Values estimated by a neural network (not simulated directly)

| Formula | Theory | Remark | Conduction band offset Ec(Ba0.5Sr0.5Hf0.25Ti0.75O3) − Ec(BiYO3) [eV] |
|---|---|---|---|
| BiYO3/Ba0.5Sr0.5Hf0.25Ti0.75O3 on NdScO3(001) | an ML model of a dielectric-dependent hybrid+SOC | this method failed a lab check | -1.12 |